Values estimated by a neural network for known or invented materials.

ML-HSE06 on a learned potential's paths run on K2CoAs (Cmcm, No. 63), vacancy-mediated cobalt self-diffusion, ion charge: 1, path: the easiest finished: migration energy = 1.26 eV
ML-r2SCAN+U run on MgP2O6 (P-31m) finished: mh* = 2.90 m_0
ML-HSE06 run on ScMg2Cr3S8 (R-3m) finished: predicted band gap = 2.67 eV
ML-HSE06 with spin-orbit coupling run on CaNi3O4 (Pm-3n, No. 223) finished: predicted band gap = 1.52 eV
ML-r2SCAN run on Ta4GaB (P4/mcc, No. 124), (332) face finished: electron work function = 4.40 eV
ML-r2SCAN run on crystalline RhMo on amorphous HfO2 with 7 O/nm² between them (remark: a learned potential made the glass) finished: W_sep (unrelaxed) = 2.49 J/m^2
ML-r2SCAN run on NiCuAu (C2/m, No. 12) finished: Drude plasma energy ħΩ_p = 5.24 eV
ML-r2SCAN run on melt-quenched amorphous Fe0.72Mo0.05P0.23 (remark: a learned potential made the glass) finished: density = 7.21 g/cc
ML-HSE06 run on ZnO2 (Pa-3), Cl on O's site (remark: further charges may be stable) finished: (0/−1) thermodynamic transition level above the valence band edge = 1.57 eV
ML-r2SCAN+rVV10 run on Sr4Y2Sc5Bi9 (Cc, No. 9) finished: formation enthalpy = -0.97 eV atom⁻¹
ML-r2SCAN+rVV10 with HSE06 band edges run on MoSSe monolayer (Se side down) contacted by RhTe2 (remark: this method failed a lab check) finished: n-type barrier height = 1.19 eV
ML-r2SCAN run on Sr2Ge7N9 (Pmn21, No. 31) finished: modulus of rigidity = 65 GPa